Machine-learning estimates, not calculations

When R-3m HgIn(01-12) on P6/mmm AlB2(0001) is calculated with ML-r²SCAN+rVV10, the work of separation per unit area is 1.4 J m-2.
We ran ML-r²SCAN+rVV10 on P63/mmc Er(0001) on Im-3m Mo(110) and found that its work of separation per unit area is 3.6 J m-2.
We ran ML-r²SCAN+rVV10 on a Fd-3m YNi2(110)/Fm-3m Au(110) stack and found that its work of separation per unit area is 3.5 J m-2.
We ran ML-r²SCAN+rVV10 on a Pnma Cr3C(001)/Pbam Pb3O4(100) stack (remark: this method failed a lab check: work of separation) and found that its work of separation per unit area is 3.7 J m-2.
We ran ML-r²SCAN+rVV10 on a Pm-3m LaPd3(100)/P6_3/mmc MoSe2(0001) stack (remark: this method failed a lab check: work of separation) and found that its work of separation per unit area is 1.1 J m-2.
When a P6_3/mmc Ti2GaN(0001)/P6_3/mmc Mg(10-10) stack is calculated with ML-r²SCAN+rVV10, the work of separation per unit area is 3 J m-2.
We ran ML-r²SCAN+rVV10 on W(110) on GeO2(0001) (quartz structure) (remark: this method failed a lab check: a work of adhesion's change between two substrates) and found that its interface separation energy is 0.7 J m-2.
When a Fd-3m LiGa(100)/P6_3/mcm Y5Ge3(10-10) stack is calculated with ML-r²SCAN+rVV10, the work of separation per unit area is 1.8 J m-2.
We ran ML-r²SCAN+rVV10 on C2/m Ni3Sn4(20-1) on P-3m1 Nd2O2S(0001) (remark: this method failed a lab check: work of separation) and found that its work of separation per unit area is 0.9 J m-2.
We ran ML-r²SCAN+rVV10 on a Pm-3m TmIn3(110)/Fd-3m Ag2MoO4(110) stack (remark: this method failed a lab check: work of separation) and found that its work of separation per unit area is 2.4 J m-2.
When P63/mmc Mg(10-11) on Pnnm FeP2(001) is calculated with ML-r²SCAN+rVV10 (remark: this method failed a lab check: work of separation), the work of separation per unit area is 2.3 J m-2.
When Pm-3m HoHg(100) on R-3m RbHoSe2(0001) is calculated with ML-r²SCAN+rVV10 (remark: this method failed a lab check: work of separation), the work of separation per unit area is 0.3 J m-2.